SrBeAsF in P4/nmm, at 300 K / ML-DFT-r2SCAN / κL (isotopically pure): 9 W m-1 K-1
SrSn₂O₃ in Fd3̄m, at 300 K / ML-DFT-r2SCAN / κL (isotopically pure): 3.2 W m-1 K-1
Ca3Zn2Se4O in P-1, temperature: 300 / ML-r2SCAN+rVV10 / r2SCAN-BTE orientationally averaged lattice thermal conductivity at room temperature in the isotopically pure limit: 1.6 W m-1 K-1
LaMoN₃ in Pm, at 300 K / ML-DFT-r2SCAN / κL (isotopically pure): 6 W m-1 K-1
CaCd₃Hg₂Se₅S in Pm / ML-DFT-r2SCAN / r2SCAN-BTE orientationally averaged lattice thermal conductivity at room temperature in the isotopically pure limit: 0.6 W m-1 K-1
LiHg₂InTe₄ in P2₁/c / ML-DFT-r2SCAN / r2SCAN-BTE orientationally averaged lattice thermal conductivity at room temperature in the isotopically pure limit: 0.5 W m-1 K-1
AgGaSeS in I2₁2₁2₁, at 300 K / ML-DFT-r2SCAN / κL (isotopically pure): 0.6 W m-1 K-1
Ba₃Dy₂Ti₁₄O₃₄ in Pmmn, at 300 K / ML-r2SCAN+U / κL (isotopically pure): 2.2 W m-1 K-1
K₂BaCdBiSb in Pmc2₁ / ML-r2SCAN+rVV10 / r2SCAN-BTE orientationally averaged lattice thermal conductivity at room temperature in the isotopically pure limit: 0.8 W m-1 K-1
BeGa₂SnH₄ in I4̄2m, temperature: 300 / ML-DFT-r2SCAN / r2SCAN-BTE orientationally averaged lattice thermal conductivity at room temperature in the isotopically pure limit: 13 W m-1 K-1
lanthanum copper oxyselenide in P4/nmm / ML-DFT-r2SCAN / r2SCAN-BTE orientationally averaged lattice thermal conductivity at room temperature in the isotopically pure limit: 2.1 W m-1 K-1
LiLu₄Ru₃O₁₄ in P2₁/c, at 300 K / ML-DFT-r2SCAN / κL (isotopically pure): 2.5 W m-1 K-1